Al3VO (Cmcm, #63) | ML-DFT-r2SCAN | density of states at the Fermi energy 0.266 per eV per atom
In2AmO3 (C2/m) | ML-DFT-r2SCAN | density of states at the Fermi energy 0.343 per eV per atom
Pd3Ni5 (P4/mmm, #123) | ML-DFT-r2SCAN | density of states at the Fermi energy 1.09 per eV per atom
CaPd4Sb (Cmmm, #65) | ML-DFT-r2SCAN | density of states at the Fermi energy 0.468 per eV per atom
Zn6In3Ga2Ag4Sn (I-4m2, #119) | ML-DFT-r2SCAN | density of states at the Fermi energy 0.308 per eV per atom
Mg7PtN2 (P4/mmm, #123) | ML-DFT-r2SCAN | density of states at the Fermi energy 0.237 per eV per atom
PdNi4Pt (F-43m) | ML-DFT-r2SCAN | density of states at the Fermi energy 1.15 per eV per atom
Ca2Mg2Cu (Ibam, #72) | ML-DFT-r2SCAN | density of states at the Fermi energy 0.590 per eV per atom
La3Zn8Au (R3m) | ML-DFT-r2SCAN | density of states at the Fermi energy 0.460 per eV per atom
NdRhAuGa2 (P4/nmm, #129) | ML-DFT-r2SCAN | density of states at the Fermi energy 0.478 per eV per atom
Mn2AlGe2 (C2/m, #12) | ML-DFT-r2SCAN | density of states at the Fermi energy 0.346 per eV per atom
CaMgRh (Pnma, #62) | ML-DFT-r2SCAN | density of states at the Fermi energy 0.403 per eV per atom